Tl2HgCl4 (201) surface [Pnma] by ML-r2SCAN+rVV10 → surface energy per unit area 0.2 J m⁻²
amorphous Ge–Sb–Te (20 at.% Ge, 20 at.% Sb and 60 at.% Te) by ML-r2SCAN+D3 (remark: a learned potential made the glass) → formation energy 0.0 eV/atom
CoGeS3 [I41/amd] by ML-r2SCAN meta-GGA → bulk modulus K 37 GPa
Hg0.125Zn0.5Mg0.375S0.375Se0.625/AlAs0.6875P0.3125 on GaAs(001) by ML-HSE06+SOC (remark: this method failed a lab check) → band offset VBM(Hg0.125Zn0.5Mg0.375S0.375Se0.625) − VBM(AlAs0.6875P0.3125) -0.7 eV
amorphous Ta0.66Si0.19Y0.15O2.255 by ML-r2SCAN+rVV10 (remark: a learned potential made the glass) → volumetric mass density 6.4 g/cm³
PbSn3Se4 [Pm] by ML-r2SCAN+rVV10 → predicted band-gap energy 0.8 eV
amorphous Mg oxynitride with 39% N by an ML model of a learned potential → volumetric mass density 2.9 g/cm³
P63/mcm Zr5Al3C(10-10) on Fm-3m Ag(111) by ML-r2SCAN+rVV10 (remark: this method failed a lab check) → work of separation per unit area 2.5 J m⁻²
Zr3O [P-31m] by ML-r2SCAN meta-GGA → bulk modulus K 137 GPa
Be2(BO3)At [R-3c] by ML-r2SCAN meta-GGA → electron effective mass m* 0.7 mₑ
C12H15F3N4O2Sn [P-1] by ML-r2SCAN+rVV10 → electron effective mass m* 7 mₑ
amorphous Hf0.7Y0.11Ta0.1Al0.09O1.95 by ML-r2SCAN+rVV10 (remark: a learned potential made the glass) → formation energy -3.6 eV/atom